ML estimates for materials that may not exist.

scheelite-type RbIO$_{4}$, interstitial hydrogen | ML-HSE (remark: further charges may be stable) | transition level above valence band (+1/0) 2.9 eV
MoO3 (Pnma), interstitial H | ML-DD-RSH-CAM (remark: further charges may be stable) | transition level above valence band (+1/0) 3.0 eV
CdZnO$_{2}$ (Pna2$_{1}$, orthorhombic), nitrogen-for-oxygen substitution | ML-r2SCAN with HSE06 band edges (remark: further charges may be stable) | transition level above valence band (+1/0) 0.7 eV
CuZn$_{2}$GaSe$_{4}$ (I-42m, tetragonal), gold-for-gallium substitution | ML-HSE (remark: further charges may be stable) | transition level above valence band (+1/0) 0.0 eV
Be$_{3}$ZnHgSe$_{5}$ (C2/m, monoclinic), iron-for-zinc substitution | ML-HSE (remark: further charges may be stable) | transition level above valence band (+1/0) 0.3 eV
SrClF (P4/nmm, tetragonal), samarium-for-strontium substitution | ML-HSE (remark: further charges may be stable; 4f levels left out) | transition level above valence band (+1/0) 6.8 eV
RbMgF$_{3}$ (P6$_{3}$/mmc, hexagonal), gallium-for-magnesium substitution | ML-r2SCAN with HSE06 band edges (remark: further charges may be stable) | transition level above valence band (+1/0) 7.1 eV
Mg2Si (Fm-3m), interstitial Li | ML-HSE (remark: further charges may be stable) | transition level above valence band (+1/0) 0.5 eV